Properties predicted by machine learning for real and hypothetical materials (not first-principles results):

We ran ML-PBEsol on the (010) surface of Cs2Mg9B6WN14 (Immm) and found that its ionisation energy is 2.01 eV. We ran ML-r²SCAN on the (1 0 0) face of LiBSi₂As₄ (I-42m, tetragonal) and found that its ionisation energy is 4.76 eV. When the (011) surface of YHS (Pnma) is calculated with ML-r²SCAN, the ionisation energy is 5.93 eV. We ran ML-r²SCAN+rVV10 on the (0 0 1) face of NaCa₂F₅ (P-1, triclinic) and found that its ionisation energy is 7.73 eV. We ran ML-r²SCAN on the (111) surface of LiI (Fm-3m) and found that its ionisation energy is 6.12 eV. We ran ML-PBEsol on the (1 1 0) face of MgAl₂SiN₄ (Pmn2₁, orthorhombic) and found that its ionisation energy is 4.96 eV. When the (0001) face of GaScN₂ (R-3m, rhombohedral) is calculated with ML-r²SCAN, the ionisation energy is 5.17 eV. We ran ML-r²SCAN on the (11-20) face of bismuth telluride bromide (P3m1, trigonal) and found that its ionisation energy is 5.64 eV.